orthorhombic GeO6Tl2Zn (Ibca) by ML-DFT-HSE06 -> predicted band gap 1.36 eV
tetragonal barium hafnium oxide Ba3HfO5 (P4/ncc) by ML-DFT-HSE06 -> predicted band gap 4.46 eV
orthorhombic barium zinc aluminum fluoride Ba2ZnAlF9 (Pnma) by an ML model of an optimally tuned hybrid with spin-orbit coupling -> predicted band gap 10.98 eV
trigonal CuITe2Zn2 (P3m1) by ML-DFT-HSE06 -> predicted band gap 2.03 eV